Estimates, from a fitted model

Columns: ML-estimated refractive index n; ML-estimated thermal conductivity [W/m·K]; ML-estimated atomic volume Ω [Å³]; ML-estimated static relative permittivity
Mn2H8Se3N2O12, 1.71 1.2 10.79 7.1
CaBr2O6, 1.70 2.0 15.42 6.8
K₀.₉₇Na₀.₀₃AlSiO₄, 1.53 2.7 14.38 6.1
BaAs₂O₄, 1.84 1.8 18.14 9.2
Ba0.2Ca1.8MgSi2O7, 1.64 2.1 12.94 10.2
TePI₉, 2.95 0.52 41.7 8.1
NaNb3Ge4O16, 1.96 2.4 13.32 15.4
NiH₆N₂Br₂, 1.78 1.8 12.19 5.6
K₂HgC₂O₆, 1.67 1.3 14.33 7.5
ZnH₈SeO₈, 1.53 1.1 9.68 5.7
Si₀.₉₉GeP₀.₀₁ (space group No. 227), 3.72 62 21.3 13.1
Sr3Fe4H6Br6O27, 1.89 2.0 12.91 10.0
Cd₂SiS₄, 2.30 1.6 22.5 9.7
Ba3Sc2Bi4O12, 2.23 1.2 16.44 35.6
Cs₃Sb₀.₉Bi₁.₁Cl₉, 1.91 0.31 33.5 12.2
RbCF₅, 1.30 1.1 15.45 4.13
Bi2S0.7Se2.3, 4.72 0.9 27.7 93
In₅Sm₃O₁₂, 2.02 5.9 13.73 13.3
Zn0.96Hg0.04O, 2.03 15 12.19 9.0
Fe₁.₀₅Mn₀.₀₁Ge₀.₇₆₈Si₀.₁₉₂H₆O₆ (space group No. 86), 1.69 2.0 8.28 8.4
YbCsC₂O₆, 1.64 2.7 14.77 7.9
N₂WZn, 3.50 18 10.14 21.2
Sb₁₀Cr₃O₂₄, 2.16 2.8 12.89 15.8
cesium dibromoiodide, 1.84 0.41 39.3 6.5
MgK₄P₂, 2.40 1.5 35.4 8.6
SnSe2O6F2, 1.74 2.2 15.01 8.9
Eu₀.₈₆Ca₀.₁₄O (space group No. 225), 2.09 2.1 16.79 23.4
Na₁₂Fe₂Ca₃O₁₂, 1.77 2.9 14.15 10.0
VNaOF₄, 1.55 1.6 13.61 6.5
BaCs₃H₅, 1.75 1.3 28.0 11.6
Mo₂H₁₄Au₂Cl₂O₂₃, 1.72 1.4 11.23 5.6
Na₂GeS₃, 2.00 1.6 23.6 8.3